Calculated results with some random noise added

Compound	Symmetry	System	Theory	Remark	Result
monoclinic HfO2	-	Lu on Hf's site next to W on Hf's site	approximate HSE06	-	binding energy at E_F = the host's own trapped hole's level 0.18 eV
4H-SiC	-	fluorine at a carbon site next to a V_Si vacancy	approximate HSE06	v_Si can rearrange into a lower defect	association energy for F_C(+2) + v_Si(0) → F_C–v_Si(+2) 4.12 eV
alpha-Al2O3	R-3c	nearest-neighbour configuration of the Mg-on-Al substitution and Cl substituting for O	approximate HSE06	-	binding energy (positive if they attract) (Fermi level at mid-gap) 1.06 eV
wurtzite AlN	P63mc	Ca in place of one Al atom paired with a vacancy on the Al site	approximate HSE06	Ca_Al–v_Al(+1) can rearrange into a lower defect; the host may rearrange around Ca_Al–v_Al(+1); Ca_Al–v_Al can rearrange into a lower defect; v_Al can rearrange into a lower defect	binding energy for Ca_Al(0) + v_Al(+1) → Ca_Al–v_Al(+1) 2.21 eV
wurtzite ZnO	-	single Sn atom replacing Zn paired with the Cu_Zn substitutional defect at nearest-neighbour distance	approximate HSE06	-	energy lowering upon pairing, Cu_Zn(0) + Sn_Zn(+2) → Cu_Zn–Sn_Zn(+2) 0.21 eV
silicon	-	boron on the silicon site next to substitutional boron on the silicon sublattice	approximate HSE06	-	fixed-charge binding energy (q = 0) -0.93 eV
InGaZnO4	P2/m	Al on Ga's site next to Li on Zn's site, an ordered alloy	approximate HSE06	-	binding energy (positive if they attract) (Fermi level at the conduction band's bottom) 0.16 eV
wurtzite GaN	P63mc	C on N's site next to F on N's site	approximate HSE06	the host may rearrange around C_N(+3)	binding energy (positive if they attract) (Fermi level at the valence band's top) 0.06 eV
zinc-blende GaAs	-	C on As's site next to Si on As's site	approximate HSE06	-	binding energy with the Fermi level at the valence band's top -0.58 eV
cubic Y2O3	Ia-3	N_O-V_Y complex	approximate HSE06	N_O–v_Y(-4) may not be converged	complex binding energy, N_O(-1) + v_Y(-3) → N_O–v_Y(-4) -1.34 eV
Hf0.5Zr0.5O2 in hafnia's polar orthorhombic form, with Hf and Zr in alternate (001) planes	-	C replacing an O atom next to Ti replacing a Hf atom	approximate HSE06	-	binding energy (positive if they attract) (C_O(+2) + Ti_Hf(0) → C_O–Ti_Hf(+2)) 1.7 eV